Estimated by a model fitted to DFT

Calculations on P substituting for Hf with one C atom in place of a host O atom as its nearest neighbour in monoclinic HfO2 with ML-predicted HSE06 yield a charge-conserving binding energy for C_O(+2) + P_Hf(+1) → C_O–P_Hf(+3) of 2.89 eV.